A fitted model's guesses for known or invented materials

- Y9Sb6Te6PdRu4 (I4/mmm): ML-r²SCAN+rVV10 crystal binding energy relative to isolated atoms 5.1 eV per atom
- CeIrAl3 (I4mm): ML-r2SCAN meta-GGA crystal binding energy relative to isolated atoms 5.2 eV per atom
- Rb3Sr4Nb6AgO20 (Cm): ML-r²SCAN+rVV10 crystal binding energy relative to isolated atoms 6.2 eV per atom
- Fe5Ge4 (P41212): ML-r2SCAN meta-GGA crystal binding energy relative to isolated atoms 4.3 eV per atom
- Hf2Ti9Pt (P63/mmc): ML-r2SCAN meta-GGA crystal binding energy relative to isolated atoms 5.3 eV per atom
- Be4SnP4 (P-43m): ML-r2SCAN meta-GGA crystal binding energy relative to isolated atoms 3.8 eV per atom
- K2CuCl4 (P4/mmm): ML-r²SCAN+rVV10 crystal binding energy relative to isolated atoms 3.2 eV per atom
- Y2Cr17C2 (P1): ML-r2SCAN meta-GGA crystal binding energy relative to isolated atoms 3.9 eV per atom
- P9H7ClTa2La2 (P-1): ML-r²SCAN+rVV10 crystal binding energy relative to isolated atoms 4.2 eV per atom
- Sr20Ga2Ag3Pd6Pt4 (P4mm): ML-r2SCAN meta-GGA crystal binding energy relative to isolated atoms 3.3 eV per atom
- Mg3CSbN (P-3m1): ML-r2SCAN meta-GGA crystal binding energy relative to isolated atoms 3.7 eV per atom
- Y6MnAl5Si5 (Imm2): ML-r2SCAN meta-GGA crystal binding energy relative to isolated atoms 4.8 eV per atom
- Rb5I2BrO (R3m): ML-r²SCAN+rVV10 crystal binding energy relative to isolated atoms 2.8 eV per atom
- Sc3Ga4 (I4/mmm): ML-r2SCAN meta-GGA crystal binding energy relative to isolated atoms 3.9 eV per atom
- Tl2CaPaTe4 (P2/m): ML-r²SCAN+rVV10 crystal binding energy relative to isolated atoms 4.0 eV per atom
- PbMoSiN4 (P63): ML-r2SCAN meta-GGA crystal binding energy relative to isolated atoms 5.1 eV per atom
- La2SbN (Cmce): ML-r²SCAN+rVV10 crystal binding energy relative to isolated atoms 5.5 eV per atom
- ThAlB2Ru (Ibam): ML-r2SCAN meta-GGA crystal binding energy relative to isolated atoms 6.3 eV per atom
- La2NpV3N3 (I4mm): ML-r2SCAN meta-GGA crystal binding energy relative to isolated atoms 5.7 eV per atom
- CuCr4S8 (R3m): ML-r2SCAN meta-GGA crystal binding energy relative to isolated atoms 4.0 eV per atom
- Ca4RhAu (C2/c): ML-r²SCAN+rVV10 crystal binding energy relative to isolated atoms 3.6 eV per atom
- Ba2NiH4 (Pnma): ML-r²SCAN+rVV10 crystal binding energy relative to isolated atoms 3.3 eV per atom
- RhTa2 (R-3m): ML-r²SCAN+rVV10 crystal binding energy relative to isolated atoms 7.7 eV per atom
- IrCu3Fe8 (R3m): ML-r2SCAN meta-GGA crystal binding energy relative to isolated atoms 4.6 eV per atom